crystal  symmetry  system  theory  remark  result
Cs₄TlBr₆(101̄0) surface  R3̄  from the bulk band edges  ML-r²SCAN+rVV10  -  ionisation energy 4.78 eV
filled beta-Mn-type Mo₃Rh₂N  -  Rh_Mo + Mo_Rh antisite pair, charge: 0  ML-r2SCAN  -  formation energy of a pair of neighbouring anti-site defects 1.25 eV
interface between europium and zinc oxide (0001̄)  -  -  ML-r2SCAN  -  interface energy -5.60 J m⁻²
barium stannate (110) covered by SrMg₂N₂(0001)  -  -  ML-r²SCAN+rVV10 with HSE06 band edges  -  band offset VBM(SrMg₂N₂) − VBM(BaSnO₃) 2.53 eV
Ag2CdIn2S5  Cm  S vacancy  ML-HSE06  further charges may be stable  (0/-) thermodynamic transition level above the valence band edge 1.13 eV
Ba2ScF7  P21/c  -  ML-HSE06  -  predicted band gap 8.98 eV
La₆MnCu₂SnBi₂Se₁₅  C2/m  -  ML-r²SCAN+rVV10  -  average electron effective mass 0.81 m₀
interface between niobium diboride and silicon(111), with segregated Ir  -  -  ML-r2SCAN  -  interface energy 0.71 J m⁻²
tin monoxide monolayer on a PtTe electrode  -  -  ML-r²SCAN+rVV10  -  unrelaxed work of adhesion 0.28 J m⁻²
ordered ZnTe₀.₁₂₅Se₀.₈₇₅  F4̄3m  N_Se center  ML-r²SCAN with HSE06 band edges  further charges may be stable  (0/-) thermodynamic transition level above the valence band edge 0.08 eV
α-B₆O  -  N_O center  ML-HSE06  further charges may be stable  (0/-) thermodynamic transition level above the valence band edge 1.31 eV
glassy Zr₀.₄Si₀.₃₄Hf₀.₂₆Ox  -  -  ML-r²SCAN+rVV10  a learned potential made the glass  volumetric mass density 5.34 g/cm^3
ScAlN₂(110) [wurtzite (10-10)]/zinc orthostannate (100) [spinel (110)] interface  -  -  ML-r²SCAN+rVV10  this method failed a lab check  W_sep 2.54 J m⁻²
Mg3Co6Ge5  Fm-3m  (110) surface  ML-r2SCAN  -  H adsorption energy (r2SCAN) -0.93 eV
amorphous Si43Mg40Sc17 oxide  -  -  ML-r2SCAN  a learned potential made the glass  formation energy per atom -3.06 eV/atom
Ba₂YTiO₆  Fm3̄m  -  ML-r2SCAN  -  Drude plasma frequency 1.77 eV
PbGe₀.₇₅Ti₀.₂₅O₃/BaGe₀.₇₅Hf₀.₂₅O₃ heterojunction, (001) orientation, at the in-plane lattice constant of NdGaO₃  -  -  an ML model of a dielectric-dependent hybrid+SOC  this method failed a lab check  band offset CBM(BaHf₀.₂₅Ge₀.₇₅O₃) − CBM(PbTi₀.₂₅Ge₀.₇₅O₃) 0.17 eV
K₂HgGeTe₄(001) surface  C2/m  -  ML-r²SCAN+rVV10  -  surface energy per unit area 0.26 J m⁻²
Ba₆Ge₂OS  P2₁/c  -  ML-r²SCAN+rVV10  -  shear modulus 17.2 GPa
Ba₂SrO₅(110) surface  Pnma  from the bulk band edges  ML-HSE06  -  ionisation energy 4.34 eV
EuAg₂Au₂  I4/mmm  -  ML-r2SCAN  -  ΔEf -0.42 eV/atom
Sm₃NiGaS₇(112̄0) surface  P6₃  -  ML-r²SCAN+rVV10  4f levels left out  ionisation energy 4.48 eV
lithium antimonide (110)/calcium zirconate (001) interface  -  -  ML-r²SCAN+rVV10  this method failed a lab check  W_sep 1.36 J m⁻²
LiIn₄P₃TeS(112̄0) surface  R3m  -  ML-r²SCAN+rVV10  -  ionisation energy 5.30 eV
AgHgF₃  R3̄c  -  ML-r²SCAN+U  -  average electron effective mass 0.40 m₀
glassy Hf₀.₆₉Ti₀.₂₃Sc₀.₀₈O₁.₉₆  -  -  ML-r²SCAN+rVV10  a learned potential made the glass  formation energy per atom -3.65 eV/atom
Ir  Fm3̄m  single gallium impurity atom  ML-r2SCAN  -  solution energy relative to the elemental solute -0.46 eV
TeH₆C₁₁  I4̄2d  -  ML-r²SCAN+rVV10  -  bulk elastic modulus 16.3 GPa
BaCaGeS₄  P2₁/m  -  ML-r²SCAN+rVV10  -  average electron effective mass 0.83 m₀
Ba2BiHfO6  I4/m  -  ML-r2SCAN  -  predicted band gap 0.00 eV
Na₁₅SnGe₉P₈  P2₁  Sb_Ge center  ML-r²SCAN+rVV10 with HSE06 band edges  further charges may be stable  (+/0) thermodynamic transition level above the valence band edge 0.94 eV
Ca₄Mg₉In₃Ag₈  Pmma  -  ML-r2SCAN  -  bulk elastic modulus 50.5 GPa